Estimated by a model fitted to DFT

Crystal; Space group; Case; Functional; Remark; Result
monoclinic zirconia; P2₁/c; Sr–Be complex (Sr_{Zr}–Beᵢ); ML-estimated HSE06; shallow levels aren't counted; transition level below conduction band (+2/0) 4.34 eV
diamond (carbon); -; P–Na complex (P_{C}–Naᵢ); ML-predicted HSE06; shallow levels aren't counted; transition level above valence band (+1/0) 4.11 eV
cadmium telluride (CdTe); -; Ga–I complex (GaCd–ITe); ML-estimated HSE06; -; binding energy (positive if they attract) (Ga_Cd(+1) + I_Te(+1) → Ga_Cd–I_Te(+2)) -0.35 eV
silicon (Si); -; O–O complex (Oᵢ–Oᵢ); ML-HSE06; -; binding energy (positive if they attract) (Fermi level at the conduction band's bottom) 0.64 eV
ferroelectric orthorhombic hafnium oxide; -; Mg–K complex (Mg_{Hf}–Kᵢ); ML-estimated HSE06; -; binding energy (positive if they attract) (Fermi level at the host's own trapped hole's level) 0.38 eV
CoSi2; Fm-3m; He migration by the interstitial mechanism, fluorite-type; ML-r2SCAN; -; migration barrier 0.32 eV
cubic boron arsenide; -; As–Mg complex (AsB–MgB); ML-HSE06; shallow levels aren't counted; transition level above valence band (0/-1) 1.63 eV
4H-SiC; P63mc; Au on Si's site next to Ti on Si's site; ML-HSE06; shallow levels aren't counted; transition level above valence band (0/-1) 0.78 eV
indium phosphide (InP); -; C–Na complex (CIn–NaIn); ML-predicted HSE06; -; binding energy (positive if they attract) (C_In(+1) + Na_In(-1) → C_In–Na_In(0)) 0.99 eV
alpha-quartz GeO2; P3121; Ga on O's site next to S on O's site; ML-HSE06; -; binding energy (positive if they attract) (Ga_O(+3) + S_O(+1) → Ga_O–S_O(+4)) -0.08 eV
α-Al2O3; R-3c; Li on Al's site next to Si on O's site; surrogate HSE06; -; binding energy (positive if they attract) (Li_Al(0) + Si_O(+6) → Li_Al–Si_O(+6)) 4.8 eV
BN; F-43m; As on B's site next to C on N's site; ML-estimated HSE06; shallow levels aren't counted; transition level above valence band (0/-1) 4.72 eV
C-type yttrium oxide; -; Cu–Hf complex (CuY–HfY); estimated HSE06; -; binding energy (positive if they attract) (Cu_Y(-1) + Hf_Y(+1) → Cu_Y–Hf_Y(0)) 0.52 eV
α-quartz SiO2; P3221; K on Si's site next to a vacancy of O; ML-estimated HSE06; shallow levels aren't counted; transition level below conduction band (-1/-2) 2.72 eV
aluminum nitride (AlN); -; La–Mg complex (LaAl–MgAl); ML-predicted HSE06; -; binding energy (positive if they attract) (Fermi level at mid-gap) 0 eV
CaF2; Fm-3m; Zn on Ca's site next to interstitial Cu; ML-predicted HSE06; shallow levels aren't counted; transition level above valence band (+3/+2) 0.86 eV
germanium (Ge); -; Zn–K complex (Zn_{Ge}–Kᵢ); estimated HSE06; -; binding energy (positive if they attract) (between neutral defects) 1.46 eV
gallium nitride (GaN); -; Li–Ga complex (Li_{Ga}–Gaᵢ); ML-estimated HSE06; -; binding energy (positive if they attract) (Li_Ga(-2) + Ga_i(+3) → Li_Ga–Ga_i(+1)) 5.58 eV
β-gallium oxide; -; Li–Y complex (LiGa–YGa); surrogate HSE06; shallow levels aren't counted; transition level above valence band (-1/-2) 1.74 eV
wurtzite ZnO; P63mc; Li on Zn's site next to interstitial Fe; ML-HSE06; shallow levels aren't counted; transition level above valence band (+1/0) 2.03 eV
ceria (CeO₂); -; Li–W complex (LiCe–WCe); estimated HSE06; -; binding energy (positive if they attract) (Li_Ce(-2) + W_Ce(+2) → Li_Ce–W_Ce(0)) 1.08 eV
rutile titanium dioxide; -; vacancy-assisted diffusion of substitutional F on O sites, 3+ charge state; ML-r2SCAN; -; migration barrier 0.97 eV
zinc-blende ZnS; F-43m; Se–Cu complex (Se_{S}–Cuᵢ); estimated HSE06; -; binding energy (positive if they attract) (Se_S(0) + Cu_i(+2) → Se_S–Cu_i(+2)) 0.08 eV
beta-silicon nitride; -; C–C complex (CN–CN); surrogate HSE06; -; binding energy (positive if they attract) (Fermi level at the valence band's top) 0.44 eV